{"formula": "IrAgF6", "sg": "I-4m2, #119", "xc": "ML-r2SCAN", "energy offset of the second conduction band from the first [eV]": 0.1}
{"formula": "ThAgNaTe3", "sg": "Cmcm, #63", "xc": "ML-r2SCAN+rVV10", "energy offset of the second conduction band from the first [eV]": 0.1}
{"formula": "AgLaCa2AsBr5", "sg": "P-3m1, #164", "xc": "ML-r2SCAN+rVV10", "energy offset of the second conduction band from the first [eV]": 0.2}
{"formula": "RbCa9Ti4SbO19", "sg": "C2/c", "xc": "ML-r2SCAN", "energy offset of the second conduction band from the first [eV]": 0.0}
{"formula": "BaHo2Si3O10", "sg": "P21/m", "xc": "ML-r2SCAN", "energy offset of the second conduction band from the first [eV]": 0.6}
{"formula": "NbO(PO4)", "sg": "P4/n", "xc": "ML-r2SCAN", "energy offset of the second conduction band from the first [eV]": 0.1}
{"formula": "C15H10ClSSc", "sg": "P-1, #2", "xc": "ML-r2SCAN+rVV10", "energy offset of the second conduction band from the first [eV]": 0.1}
{"formula": "Zn2CdSb6H12F48", "sg": "P32", "xc": "ML-r2SCAN+rVV10", "energy offset of the second conduction band from the first [eV]": 0.8}
{"formula": "RbTaCl6", "sg": "F-43m", "xc": "ML-r2SCAN+rVV10", "energy offset of the second conduction band from the first [eV]": 0.0}
{"formula": "K4Br3F", "sg": "Pmn21, #31", "xc": "ML-r2SCAN", "energy offset of the second conduction band from the first [eV]": 1.1}
{"formula": "SrBe2P2O8", "sg": "P-3m1, #164", "xc": "ML-r2SCAN", "energy offset of the second conduction band from the first [eV]": 1.2}
{"formula": "LuLaS3", "sg": "Cmcm, #63", "xc": "ML-r2SCAN", "energy offset of the second conduction band from the first [eV]": 0.8}
{"formula": "RhTlFr2F6", "sg": "Fm-3m, #225", "xc": "ML-r2SCAN", "energy offset of the second conduction band from the first [eV]": 0.0}
{"formula": "Rb2RuNO5C2Cl3", "sg": "P-1, #2", "xc": "ML-r2SCAN", "energy offset of the second conduction band from the first [eV]": 0.0}
{"formula": "K2SnO6H6", "sg": "P21/c, #14", "xc": "ML-r2SCAN", "energy offset of the second conduction band from the first [eV]": 1.8}
{"formula": "Sr2BTaO6", "sg": "Pn-3, #201", "xc": "ML-r2SCAN", "energy offset of the second conduction band from the first [eV]": 0.0}
{"formula": "Ba6Sb2AsN", "sg": "P21/c, #14", "xc": "ML-r2SCAN+rVV10", "energy offset of the second conduction band from the first [eV]": 0.1}
{"formula": "InY2Li2RbO6", "sg": "C2/m, #12", "xc": "ML-r2SCAN", "energy offset of the second conduction band from the first [eV]": 1.4}
{"formula": "C5H11Br2NO2PtS", "sg": "P1, #1", "xc": "ML-r2SCAN+rVV10", "energy offset of the second conduction band from the first [eV]": 0.2}
{"formula": "HfAgNaI6", "sg": "C2, #5", "xc": "ML-r2SCAN+rVV10", "energy offset of the second conduction band from the first [eV]": 0.1}
{"formula": "Sc7Zr7Li7SiS30", "sg": "Imma, #74", "xc": "ML-r2SCAN", "energy offset of the second conduction band from the first [eV]": 0.1}
{"formula": "AgScSe2", "sg": "P212121, #19", "xc": "ML-r2SCAN", "energy offset of the second conduction band from the first [eV]": 0.0}
{"formula": "Ag2ZnGeSe3S", "sg": "Cmcm, #63", "xc": "ML-r2SCAN", "energy offset of the second conduction band from the first [eV]": 1.6}
{"formula": "Mo2K3O6F3", "sg": "P63/mmc, #194", "xc": "ML-r2SCAN", "energy offset of the second conduction band from the first [eV]": 0.0}
{"formula": "In5I5Br7Cl6", "sg": "P4/m, #83", "xc": "ML-r2SCAN+rVV10", "energy offset of the second conduction band from the first [eV]": 0.4}
{"formula": "Mo2TaS2Br3N", "sg": "P3221, #154", "xc": "ML-r2SCAN+rVV10", "energy offset of the second conduction band from the first [eV]": 0.2}
{"formula": "ZnTiMoO6", "sg": "P-31c", "xc": "ML-r2SCAN", "energy offset of the second conduction band from the first [eV]": 0.0}
{"formula": "YScCr2Fe2O12", "sg": "Pbcn", "xc": "ML-r2SCAN", "energy offset of the second conduction band from the first [eV]": 0.0}
{"formula": "Sr8Ca3CeCr3RuO24", "sg": "P21", "xc": "ML-r2SCAN", "energy offset of the second conduction band from the first [eV]": 0.0}
{"formula": "LiMgAlP2", "sg": "P-4m2", "xc": "ML-r2SCAN", "energy offset of the second conduction band from the first [eV]": 0.4}
{"formula": "Pb2O3", "sg": "P21/c", "xc": "ML-r2SCAN", "energy offset of the second conduction band from the first [eV]": 0.2}
{"formula": "ordered K2SmAl0.75Ga0.25Se4", "sg": "P-3m1, #164", "xc": "ML-r2SCAN+rVV10", "energy offset of the second conduction band from the first [eV]": 0.7}